Estimates, from a fitted model

Columns: ML-estimated Young's modulus [GPa]; ML-estimated volume per atom [Å³]
TiN$_{0.4}$Si$_{1.6}$: 291 13.2
Rb5VWO8: 38.8 19.6
CaSn$_2$: 56 29
Cr$_{0.27}$Mo$_{0.73}$B$_2$: 454 8.4
Pt$_2$CS: 74 15.4
LaPtFeN: 141 16.2
Hf0.6Nb0.4C0.967: 487 11.9
RbHgI$_3$: 16.9 43
ordered Ta$_{0.5}$Nb$_{0.5}$LaO$_4$: 152 13.7
Sc$_2$S$_5$: 80 19.8
Ta$_{0.59}$V$_{0.41}$C: 502 10.3
K$_4$Y$_2$Si$_2$Mo$_8$O$_{33}$: 58 15.3
TaTi$_2$: 73 17.6